Estimated by a model fitted to DFT

According to ML-predicted r2SCAN+rVV10, a Sr<sub>2</sub>Nb<sub>5</sub>O<sub>9</sub>(001) [P4/mmm]/CoGa(110) [Pm-3m] stack has a work of separation of 1.69 J/m². At the ML-predicted r2SCAN+rVV10 level, a Nb<sub>5</sub>Se<sub>4</sub>(100) [I4/m]/CoSn(10-10) [P6/mmm] stack shows a work of separation of 1.13 J/m². According to ML-predicted r2SCAN+rVV10, P63/mmc VP(10-10) on Pnma BaH2(100) (remark: this method failed a lab check: work of separation) has a work of separation of 1.3 J/m². According to ML-predicted r2SCAN+rVV10, a LaPt<sub>2</sub>(100) [Fd-3m]/FePt(001) [P4/mmm] stack has a work of separation of 3.76 J/m². At the ML-predicted r2SCAN+rVV10 level, a FeRh(100) [Pm-3m]/YRh<sub>2</sub>(110) [Fd-3m] stack shows a work of separation of 4.29 J/m². According to ML-predicted r2SCAN+rVV10, a Nb<sub>3</sub>Sn(110) [Pm-3n]/ZrSi<sub>2</sub>(010) [Cmcm] stack has a work of separation of 4.97 J/m². At the ML-predicted r2SCAN+rVV10 level, a PtAl(100) [P2<sub>1</sub>3]/YB<sub>4</sub>(001) [P4/mbm] stack shows a work of separation of 2.99 J/m². At the ML-predicted r2SCAN+rVV10 level, a NbRu(101) [P4/mmm]/Ba<sub>2</sub>ZrO<sub>4</sub>(110) [I4/mmm] stack (remark: this method failed a lab check: work of separation) shows a work of separation of 1.79 J/m². According to ML-predicted r2SCAN+rVV10, a Ba<sub>3</sub>SnO(110) [Pm-3m]/AlN(11-20) [P6<sub>3</sub>mc] stack (remark: this method failed a lab check: work of separation) has a work of separation of 0.85 J/m². According to ML-predicted r2SCAN+rVV10, a TaO<sub>2</sub>(101) [P4<sub>2</sub>/mnm]/Ag(111) [Fm-3m] stack has a work of separation of 1.23 J/m². At the ML-predicted r2SCAN+rVV10 level, P6/mmm VB2(10-11) on F-43m SiGe(110) (remark: this method failed a lab check: work of separation) shows a work of separation of 2.11 J/m². At the ML-predicted r2SCAN+rVV10 level, an InN(10-10) [P6<sub>3</sub>mc]/Ca<sub>3</sub>WO<sub>6</sub>(001) [P2<sub>1</sub>/c] stack shows a work of separation of 1.42 J/m². At the ML-predicted r2SCAN+rVV10 level, a PtGe(001) [Pnma]/BaO(100) [Fm-3m] stack (remark: this method failed a lab check: work of separation) shows a work of separation of 1 J/m². At the ML-predicted r2SCAN+rVV10 level, an InS(100) [Pnnm]/K<sub>2</sub>Te(110) [Fm-3m] stack shows a work of separation of 0.42 J/m². According to ML-predicted r2SCAN+rVV10, a NiAl(110) [Pm-3m]/SrPd<sub>5</sub>(11-21) [P6/mmm] stack has a work of separation of 3.04 J/m². According to ML-predicted r2SCAN+rVV10, a LaRh(001) [Cmcm]/CaI<sub>2</sub>(0001) [P-3m1] stack (remark: this method failed a lab check: work of separation) has a work of separation of 0.28 J/m².